Estimates from a network trained on simulations for possibly hypothetical materials (not first-principles results)

Calculations on the (11-20) facet of rhombohedral Mn3FeS6 (R-3, no. 148) with ML-DFT-r2SCAN yield a work function of 5.60 eV.

Calculations on monolayer PtSe2 on a VSe2 electrode with ML-r²SCAN+rVV10 yield a unrelaxed work of separation of 0.30 J/m².

With ML-r²SCAN with HSE06 band edges, we obtain for ZrNi on In2AsP(001) (remark: this method failed a lab check) an electron barrier of -0.12 eV.

Calculations on the TiN(001)/In2O3(01−12) (corundum type) interface with ML-r²SCAN+rVV10 with HSE06 band edges yield an electron barrier of -0.65 eV.

With ML-r²SCAN+rVV10 with HSE06 band edges, we obtain for MnPt(110)/Sr3Ti2O7(001) (remark: this method failed a lab check) an electron barrier of 0.29 eV.

Calculations on cubic CsSrH3 (I-43m, no. 217) with ML-DFT-r2SCAN yield a bulk modulus of 18.4 GPa.

With ML-r²SCAN+rVV10, we obtain for SiC(110) (F-43m) on top of MgTi2O5(110) (remark: this method failed a lab check) a work of separation of 1.85 J/m².

Calculations on melt-quenched amorphous Ge26Sb10S64 with ML-DFT-HSE06 (remark: a learned potential made the glass) yield a predicted gap without tail states of 2.90 eV.

With ML-DFT-r2SCAN, we obtain for tetragonal Sc2HfTiO (P4mm, no. 99) a predicted band gap of 0.00 eV.

Calculations on melt-quenched amorphous Se25Ga12Te63 with ML-DFT-HSE06 (remark: a learned potential made the glass) yield a predicted gap without tail states of 1.27 eV.

Calculations on a LaAlO3/NaTaO3 heterostructure (substrate: Ba0.5Sr0.5Zr0.25Ge0.75O3(001)) with an ML model of a dielectric-dependent hybrid + SOC (remark: this method failed a lab check) yield a hole barrier from the first layer into the second of 0.29 eV.

Calculations on a neutral O vacancy defect (Vac_{O}) in rhombohedral K2ScNp3O12 (R-3m, no. 166) (O-rich) with ML-r²SCANh yield a formation energy of 1.62 eV.

With ML-r²SCAN+rVV10, we obtain for trigonal AsTeBr (P3m1, no. 156) (remark: without LO-TO splitting) a highest zone-center phonon of 221 cm⁻¹.

With ML-DFT-r2SCAN, we obtain for an amorphous SiO2/HfO2 stack with an oxide layer whose cations are 75% gadolinium and 25% molybdenum (remark: a learned potential made the glass; this method failed a lab check; the HfO2 is largely crystalline) a threshold shift of -0.335 V.

With ML-DFT-PBEsol, we obtain for the (100) surface of Ti7WC8 (Fm-3m) a surface energy of 1.77 J/m².

With ML-DFT-HSE06, we obtain for the (101) surface of HfP2N6 (P42/m) (from the bulk band edges) an ionization energy of 7.17 eV.

With ML-r²SCAN and r²SCAN+rVV10, we obtain for rhombohedral HgSrSSe (R3m, no. 160) an electronic permittivity of 5.94.

Calculations on rhombohedral La2Zr4Ti3N6 (R-3, no. 148) with ML-DFT-r2SCAN yield a predicted band gap of 0.00 eV.

With ML-DFT-r2SCAN, we obtain for trigonal LaTh2Pt5 (P3m1, no. 156) a formation energy of -1.26 eV per atom.

With ML-r²SCAN with HSE06's shift, we obtain for amorphous Si71Zr16B13 oxynitride with 47% N (remark: a learned potential made the glass; this method failed a lab check) a predicted Tauc gap of 3.84 eV.

Calculations on Hf2Pd on BP(110) with ML-r²SCAN with HSE06 band edges (remark: this method failed a lab check) yield an electron barrier of 1.11 eV.

Calculations on the (123) facet of orthorhombic La2Pt3GaSi4 (Ibam, no. 72) with ML-RPBE yield an adsorption energy of CO by RPBE of -0.76 eV.

With ML-DFT-r2SCAN, we obtain for Na4MoO5 (P-1) a static dielectric constant of 11.1.

Calculations on Cr on Be's site in Ag2BeGeS4 (I-4) with ML-r²SCAN with HSE06 band edges (remark: further charges may be stable) yield a transition level above valence band (0/-1) of 2.24 eV.